Estimated by a model fitted to DFT

With ML-estimated r2SCAN+rVV10, we obtain for Pb(001)/BaWO4(101) (remark: this method failed a lab check: a work of adhesion's change between two substrates) a work of separation (WoS) of 0.3 J/m2.
Calculations on YMg(100) (Pm-3m) on a Sn(100) (I4_1/amd) substrate with ML-estimated r2SCAN+rVV10 yield a work of interfacial separation of 2.3 J/m2.
With ML-estimated r2SCAN+rVV10, we obtain for MnIr(112) (P4/mmm) on a Pt(100) (Fm-3m) substrate a work of interfacial separation of 4.8 J/m2.
Calculations on FeSn(0001) (P6/mmm) on a HfB12(111) (Fm-3m) substrate with ML-estimated r2SCAN+rVV10 yield a work of interfacial separation of 5.1 J/m2.
Calculations on TaSi2(0001) (P6_422) on an In(001) (I4/mmm) substrate with ML-estimated r2SCAN+rVV10 yield a work of interfacial separation of 1.8 J/m2.
Calculations on CoGe(001) (C2/m) on an Ir2P(100) (Fm-3m) substrate with ML-estimated r2SCAN+rVV10 yield a work of interfacial separation of 4.4 J/m2.
Calculations on Ga(010)/CoSi2(111) with ML-estimated r2SCAN+rVV10 (remark: this method has passed no lab check, and failed one on pairs that react) yield a work of separation (WoS) of 2.6 J/m2.
With ML-estimated r2SCAN+rVV10, we obtain for Cmcm ZrSi(111) on I41/a CaWO4(001) (remark: this method failed a lab check: work of separation) a work of interfacial separation of 1 J/m2.